compound & space group & case & method & E_vac − E_VBM [eV] \\
\hline
ordered KTa0.5Nb0.5O3 (010) & No. 8 & from the bulk band edges & ML-r2SCAN & 6.73 \\
VTiSbO6 (10-12) & No. 163 & from the bulk band edges & ML-r2SCAN & 6.05 \\
Ba3YIrO6 & R-3c & (11-20) surface, from the bulk band edges & ML-HSE06 & 2.71 \\
Ca5GeP2 (010) & No. 64 & from the bulk band edges & ML-HSE06 & 3.10 \\
CaVTe2 & R-3m & (0001) surface, from the bulk band edges & ML-r²SCAN+U & 3.89 \\
NiGeO3 (011) & No. 63 & from the bulk band edges & ML-r2SCAN & 7.67 \\
Mg29Be7Zn2Te35S3 (210) & No. 82 & from the bulk band edges & ML-r²SCAN+rVV10 & 6.03 \\
K2MgBeP2 (321) & No. 72 & from the bulk band edges & ML-r2SCAN & 3.20 \\
RaB4O7 (010) & No. 31 & from the bulk band edges & ML-r2SCAN & 6.51 \\
WSc2O6 (100) & No. 136 & from the bulk band edges & ML-HSE06 & 8.68 \\
ZnO (10-12) & No. 181 & from the bulk band edges & ML-r²SCAN+rVV10 & 6.01 \\
cubic double perovskite Sr2CrTaO6 (100) & - & from the bulk band edges & ML-r2SCAN & 4.14 \\
Sb2Te3 (001) & No. 12 & from the bulk band edges & ML-HSE06 & 4.81 \\
ScMoN3 (24-1) & No. 15 & from the bulk band edges & ML-r2SCAN & 6.24 \\
Sr3GaHO4 (100) & No. 140 & from the bulk band edges & ML-HSE06 & 3.91 \\
MgCdSbF (001) & No. 129 & from the bulk band edges & ML-r²SCAN+rVV10 & 4.33 \\